monoclinic NaLiBaO2 (space group #12) by ML-DFT-r2SCAN => volume 15.0 Å³/atom